Ag in dilute solid solution in gallium (Ga) (space group Fm3̄m) was studied in ML-r2SCAN, where its solution energy relative to the elemental solute equals 0.28 eV.
Ru in dilute solid solution in bcc copper was studied in ML-r2SCAN, where its solution energy relative to the elemental solute equals 1.06 eV.
Within ML-r2SCAN, W in dilute solid solution in omega-hafnium is found to have a solution energy relative to the elemental solute of 1.28 eV.
Zn in dilute solid solution in magnesium (Mg) (space group I4̄3m) was studied in ML-r2SCAN, where its solution energy relative to the elemental solute equals -0.01 eV.